Ba14HfBe7AlTe24 (Pnma), v_Te, growth conditions most conducive to defect formation by ML-r²SCAN+rVV10 with HSE06 band edges (remark: further charges may be stable) -> defect formation energy E^f for a mid-gap Fermi level 2.22 eV
LiMgRhH6 (P-43m), at 300 K by ML-DFT-r2SCAN -> lattice thermal conductivity without isotope scattering 4.2 W/(m K)